Learned estimates of DFT results for possibly hypothetical materials.

## Eu5H5I2Br3 (space group P4/nmm)
ML-DFT (r2SCAN) results
vibrational free energy F_vib at T = 298 K: 2 meV per atom

## CeTi4N6 (space group Cmcm)
ML-DFT (r2SCAN) results
maximum plasma frequency: 3.13 eV

## MoTe2 (0001) (P63/mmc)/BaTiO3 (100) (Amm2) interface
ML-r2SCAN+rVV10 with HSE06 band edges results
CBO (MoTe2 − BaTiO3): -0.34 eV

## Sc5GaIn4 (space group Fmmm)
ML-DFT (r2SCAN) results
mean atomic volume: 21.9 Å³/atom

## Ra3Mg2Te2PbO12 (space group P-1)
ML-r2SCAN+U+rVV10 shifted to the HSE06 gap results
Abbe no.: 31.8

## Na3C4S (space group Immm)
ML-DFT (r2SCAN) results
maximum plasma frequency: 4.38 eV

## BiWO4F (space group C2/m)
ML-DFT (r2SCAN) results
valence-band Fröhlich constant: 5.5

## Ba5As2TeS (space group I-4m2)
ML-r2SCAN + spin-orbit coupling results
r2SCAN+SOC band gap: 1.10 eV